Neural-network predictions for known or invented materials (not first-principles results)

ML-r2SCAN meta-GGA run on Ca2Hf15P2Ru2N13 (space group C2/m, #12) finished: −ε′/ε″ (633 nm) = 0.20
ML-r2SCAN meta-GGA run on La2OsC (space group P4/mbm, #127) finished: ε″ (interband, 1.5 eV) = 19.3
ML-r2SCAN+rVV10 run on Eu3Co2As4 (space group P2_1/c, #14) finished: cohesive energy = 4.24 eV per atom
ML-r2SCAN+rVV10 run on Na3In2Sb18Au (space group R3m, #160) finished: cell volume per atom = 31.1 A^3/atom